amorphous germanium-antimony-tellurium-selenium (23 at.% Ge, 27 at.% Sb, 25 at.% Te and 25 at.% Se)
functional: ML-r2SCAN with HSE06's shift
remark: a learned potential made the glass; this method failed a lab check
estimated Tauc gap: 0.6 eV

a-Ti₁₈.₅La₁₇.₈O₆₃.₇
functional: ML-r2SCAN with HSE06's shift
remark: a learned potential made the glass; this method failed a lab check
estimated Tauc gap: 4.5 eV

amorphous B73Zn20Ti7 oxide
functional: ML-r2SCAN with HSE06's shift
remark: a learned potential made the glass; this method failed a lab check
estimated Tauc gap: 4.7 eV

amorphous germanium-antimony-selenium (16 at.% Ge, 16 at.% Sb and 68 at.% Se)
functional: ML-r2SCAN with HSE06's shift
remark: a learned potential made the glass; this method failed a lab check
estimated Tauc gap: 1.6 eV

a-Si₂₀.₃B₁₉.₅O₄₀.₉N₁₉.₃
functional: ML-r2SCAN with HSE06's shift
remark: a learned potential made the glass; this method failed a lab check
estimated Tauc gap: 5.4 eV

amorphous gallium-germanium-selenium (26 at.% Ga, 5 at.% Ge and 69 at.% Se)
functional: ML-r2SCAN with HSE06's shift
remark: a learned potential made the glass; this method failed a lab check
estimated Tauc gap: 1.5 eV

amorphous Hf74Y13Ge13 oxynitride with 80% N
functional: ML-r2SCAN with HSE06's shift
remark: a learned potential made the glass; this method failed a lab check
estimated Tauc gap: 2.9 eV

a-Hf₁₈.₈Al₁₀.₉Zr₆.₅O₅₇.₄N₆.₄
functional: ML-r2SCAN with HSE06's shift
remark: a learned potential made the glass; this method failed a lab check
estimated Tauc gap: 4.4 eV

amorphous arsenic-tellurium-selenium-sulfur (15 at.% As, 52 at.% Te, 26 at.% Se and 7 at.% S)
functional: ML-r2SCAN with HSE06's shift
remark: a learned potential made the glass; this method failed a lab check
estimated Tauc gap: 0.7 eV

a-Si₁₅.₅Al₁₃.₇Nb₆.₉O₅₄.₃N₉.₆
functional: ML-r2SCAN with HSE06's shift
remark: a learned potential made the glass; this method failed a lab check
estimated Tauc gap: 4.1 eV

amorphous La28Te21S35Se16
functional: ML-r2SCAN with HSE06's shift
remark: a learned potential made the glass; this method failed a lab check
estimated Tauc gap: 1.6 eV

a-Hf₁₉.₈Al₁₁.₂Sc₅O₆₄
functional: ML-r2SCAN with HSE06's shift
remark: a learned potential made the glass; this method failed a lab check
estimated Tauc gap: 5.6 eV

a-La₁₃.₄Al₁₂.₆Zr₉.₅B₃.₉O₅₃.₉N₆.₇
functional: ML-r2SCAN with HSE06's shift
remark: a learned potential made the glass; this method failed a lab check
estimated Tauc gap: 4.4 eV

amorphous Si46Zr27K27 oxide
functional: ML-r2SCAN with HSE06's shift
remark: a learned potential made the glass; this method failed a lab check
estimated Tauc gap: 5.7 eV

amorphous B43Ti38Pd19 oxide
functional: ML-r2SCAN with HSE06's shift
remark: a learned potential made the glass; this method failed a lab check
estimated Tauc gap: 3.8 eV

a-B₂₁.₄Si₁₈.₃O₄₃.₄N₁₆.₉
functional: ML-r2SCAN with HSE06's shift
remark: a learned potential made the glass; this method failed a lab check
estimated Tauc gap: 5.4 eV

a-Ba₂₇.₇Hf₁₄.₉O₅₇.₄
functional: ML-r2SCAN with HSE06's shift
remark: a learned potential made the glass; this method failed a lab check
estimated Tauc gap: 4.6 eV

amorphous gallium-yttrium-tellurium-sulfur (31 at.% Ga, 13 at.% Y, 4 at.% Te and 52 at.% S)
functional: ML-r2SCAN with HSE06's shift
remark: a learned potential made the glass; this method failed a lab check
estimated Tauc gap: 2.4 eV

amorphous germanium-silicon-antimony-selenium (12 at.% Ge, 18 at.% Si, 6 at.% Sb and 64 at.% Se)
functional: ML-r2SCAN with HSE06's shift
remark: a learned potential made the glass; this method failed a lab check
estimated Tauc gap: 1.9 eV

a-Sn₂₀.₉B₈.₇Si₅.₂O₆₅.₂
functional: ML-r2SCAN with HSE06's shift
remark: a learned potential made the glass; this method failed a lab check
estimated Tauc gap: 3.1 eV

a-Si₁₃.₉P₁₀Ti₄.₈B₃.₅O₆₇.₇
functional: ML-r2SCAN with HSE06's shift
remark: a learned potential made the glass; this method failed a lab check
estimated Tauc gap: 4.5 eV

glassy Ba-Y-P-O (cation ratio Ba:Y:P = 52:31:17)
functional: ML-r2SCAN with HSE06's shift
remark: a learned potential made the glass; this method failed a lab check
estimated Tauc gap: 4.8 eV

a-Si₃₁.₆Y₁₀O₁₉.₃N₃₉.₂
functional: ML-r2SCAN with HSE06's shift
remark: a learned potential made the glass; this method failed a lab check
estimated Tauc gap: 4.4 eV

a-Hf₂₂.₇P₆.₆Al₃.₆O₆₇.₂
functional: ML-r2SCAN with HSE06's shift
remark: a learned potential made the glass; this method failed a lab check
estimated Tauc gap: 5.8 eV

a-(La₀.₉₃In₀.₀₇)₂O₃
functional: ML-r2SCAN with HSE06's shift
remark: a learned potential made the glass; this method failed a lab check
estimated Tauc gap: 4.6 eV

amorphous P26Sb9S65
functional: ML-r2SCAN with HSE06's shift
remark: a learned potential made the glass; this method failed a lab check
estimated Tauc gap: 2.4 eV

a-Si₂₀.₇Te₉.₁Mg₅.₃O₆₄.₉
functional: ML-r2SCAN with HSE06's shift
remark: a learned potential made the glass; this method failed a lab check
estimated Tauc gap: 4.2 eV

amorphous Ta93Hf7 oxide
functional: ML-r2SCAN with HSE06's shift
remark: a learned potential made the glass; this method failed a lab check
estimated Tauc gap: 4.7 eV

a-Si₂₂.₇Bi₁₅.₁O₅₀.₄N₁₁.₈
functional: ML-r2SCAN with HSE06's shift
remark: a learned potential made the glass; this method failed a lab check
estimated Tauc gap: 3.7 eV

a-Al₂₄.₅Y₈.₅Si₅.₈O₆₁.₂
functional: ML-r2SCAN with HSE06's shift
remark: a learned potential made the glass; this method failed a lab check
estimated Tauc gap: 6.0 eV

amorphous Ta67Ti33 oxide
functional: ML-r2SCAN with HSE06's shift
remark: a learned potential made the glass; this method failed a lab check
estimated Tauc gap: 4.3 eV

amorphous antimony-tellurium-selenium (65 at.% Sb, 9 at.% Te and 26 at.% Se)
functional: ML-r2SCAN with HSE06's shift
remark: a learned potential made the glass; this method failed a lab check
estimated Tauc gap: 0.4 eV